Output of a DFT surrogate for known or invented materials (not first-principles results)

Within ML-r²SCAN, Tl2HfF6 (C2/m) is found to have an ε_∞ of 2.91.
Mg8FeCo3H24 (P4) was studied in ML-HSE06, where its ε_∞ equals 4.68.
Within ML-r2SCAN and r2SCAN+rVV10, RbScSe2 (R-3m) is found to have an ε_∞ of 5.72.
Li2Si6O13 (C2/m) was studied in ML-r2SCANh, where its ε_∞ equals 2.30.
Y6WO12 (R-3) was studied in ML-r²SCAN, where its ε_∞ (r2SCAN) equals 4.20.
Zn2SnGeP4 (I-4) was studied in ML-HSE06, where its ε_∞ equals 9.8.
Within ML-HSE06, MnInF4 (P-1) is found to have an ε_∞ of 2.90.
Within ML-r²SCAN, Tl5Ag3(Sb2Te6)2 (C2/c) is found to have an ε_∞ (r2SCAN) of 22.6.